Estimates, from a fitted model

Columns: ML-estimated point of fusion [kelvins]; ML-estimated average volume per atom [Å³ per atom]; ML-estimated thermal conductivity k [W/(m K)]; ML-estimated Debye temperature θ_D [K]
Al4Sb3 961, 25.8, 9.1, 280
Rh2CoAs 1427, 13.08, 22.9, 330
BaNa4Pd2S5 1107, 22.1, 1.14, 250
Cl3N 192, 25.0, 1.58, 160
Fm-3m Rb3InBr6 873, 37.4, 0.56, 120
GePtSe4 1062, 22.3, 4.60, 210
CuInP2Te6 782, 29.0, 1.28, 150
tetragonal ScPd2 (I4/mmm, no. 139) 1767, 16.42, 41.6, 290
DyAgO2 2053, 16.45, 5.6, 270
Ge0.855Sn0.095Se 770, 24.3, 0.86, 210
Br5CeK2 893, 34.3, 0.72, 160
Tb3S2 2170, 23.4, 12.6, 260
Zr(SiO3)2 2005, 12.53, 7.9, 650
La2YScO6 2568, 14.29, 2.61, 470
La5Sn3F 1747, 29.4, 1.37, 210
Nb2CoRh4 1785, 14.26, 29.9, 420
Gd0.98Tm0.02S1.01O0.015 2564, 21.5, 15.6, 270
orthorhombic BeGa2O4 (Pnma, no. 62) 1895, 9.19, 12.0, 680
Ni2TiSi 1796, 12.09, 10.9, 370
Ce2Br3N3 1169, 22.5, 2.82, 210
SbTeBr 675, 31.8, 1.04, 150
EuBr3 879, 30.1, 1.14, 150
TmSnSbS4 1177, 24.1, 0.91, 240
F9YYb2 1490, 12.52, 2.25, 370
Sb3Te2Se 844, 30.2, 0.69, 180
KLiO 1079, 14.94, 3.04, 400
cubic MgB6 (Pm-3m, no. 221) 2123, 8.51, 23.6, 1100
F3I 355, 17.30, 1.14, 170
Br3Cs 516, 38.1, 0.390, 99
Rh3P 1676, 13.32, 15.7, 340
cubic S0.2928Pb0.996Se0.6832I0.028 (Fm-3m, no. 225) 1286, 28.1, 1.23, 170
Al2Co 1435, 13.65, 32.0, 580